| formula | space group | functional | width of the largest phonon bandgap [cm⁻¹] |
|---|---|---|---|
| Ba3CaMg15GaP13 | P-3m1 | ML-DFT (r2SCAN) | 0 |